# Properties predicted by machine learning

compound; symmetry; theory; remark; result
RuAl(110) on Sr-ended SrHfO3(101) (orthorhombic perovskite structure); -; ML-r2SCAN+rVV10; this method failed a lab check; work of separation 1.13 J/m²
Mg6PdNi; P4/mmm, #123; ML-DFT (r2SCAN); -; plasma frequency 6.29 eV